Estimates, from a fitted model

RbP₂H₆B's room-temperature ML-estimated Young's modulus is 17.2 GPa.